Estimated by a model fitted to DFT

| Compound | Space group | Case | Functional | Remark | Transition level above valence band (+1/0) [eV] |
|---|---|---|---|---|---|
| monoclinic HfO2 | P21/c | 1NN complex of interstitial Cu with an interstitial N atom | estimated HSE06 | shallow levels aren't counted | 2.53 |